Estimates from a network trained on simulations for real and hypothetical materials (not calculations):

* hexagonal Ir6CeGe4 in P-6m2, #187: ML-r²SCAN absorption cross section per unit volume of a small sphere in water from 400 to 700 nm 11.0 μm²/μm³